| Compound | Symmetry | Method | Abbe value |
|---|---|---|---|
| RbLu(SO4)2 | C2/c, #15 | ML-r2SCAN shifted to the HSE06 gap | 78 |
| SO3 | P-1 | ML-r2SCAN shifted to the HSE06 gap | 70 |
| gallium tribromide | C2/m, #12 | ML-r2SCAN+rVV10 shifted to the HSE06 gap | 25.6 |
| Na2ThMo3O12 | C2/c | ML-r2SCAN shifted to the HSE06 gap | 27.7 |
| Lu7Y8ScO16(O2)8 | Cm | ML-r2SCAN shifted to the HSE06 gap | 49.3 |
| AlCrSi2O6 | C2, #5 | ML-r2SCAN+U shifted to the HSE06 gap | 41.0 |
| ordered Mg0.75Cd0.25S | P-43m, #215 | ML-r2SCAN+rVV10 with independent particles and HSE06's gap | 20.6 |
| CsPbSbBr6 | P21 | ML-r2SCAN+rVV10 shifted to the HSE06 gap | 10.8 |